amorphous SiO2/HfO2 with an oxide layer of 50% B and 50% Ho by ML-DFT (r2SCAN) (remark: a learned potential made the glass; this method failed a lab check; the HfO2 is largely crystalline) → threshold shift -0.237 V
amorphous SiO₂–HfO₂ dielectric stack incorporating a layer of Eu–Sc–O with cation fractions of 50% Eu and 50% Sc by ML-DFT (r2SCAN) (remark: a learned potential made the glass; this method failed a lab check; the HfO2 is largely crystalline) → threshold shift -0.275 V
amorphous SiO₂–HfO₂ dielectric stack incorporating a layer of Rb–Tb–O with cation fractions of 50% Rb and 50% Tb by ML-DFT (r2SCAN) (remark: a learned potential made the glass; this method failed a lab check; the HfO2 is largely crystalline) → threshold shift -1.210 V
amorphous SiO₂–HfO₂ dielectric stack incorporating a layer of Gd–Ho–O with cation fractions of 75% Gd and 25% Ho by ML-DFT (r2SCAN) (remark: a learned potential made the glass; this method failed a lab check; the HfO2 is largely crystalline) → threshold shift -0.419 V
amorphous SiO₂–HfO₂ dielectric stack incorporating a layer of C–Tb–O with cation fractions of 50% C and 50% Tb by ML-DFT (r2SCAN) (remark: a learned potential made the glass; this method failed a lab check; the HfO2 is largely crystalline) → threshold shift -0.419 V
amorphous SiO2/HfO2 with an oxide layer of 75% Ta and 25% La by ML-DFT (r2SCAN) (remark: a learned potential made the glass; this method failed a lab check; the HfO2 is largely crystalline) → threshold shift -0.264 V
amorphous SiO2/HfO2 with an oxide layer of 50% Ge and 50% Zr, at 3.6×10¹⁴ cations/cm² by ML-DFT (r2SCAN) (remark: a learned potential made the glass; this method failed a lab check; the HfO2 is largely crystalline) → threshold shift -0.083 V
amorphous SiO₂–HfO₂ dielectric stack incorporating a layer of Ge–Bi–O with cation fractions of 50% Ge and 50% Bi by ML-DFT (r2SCAN) (remark: a learned potential made the glass; this method failed a lab check; the HfO2 is largely crystalline) → threshold shift -0.491 V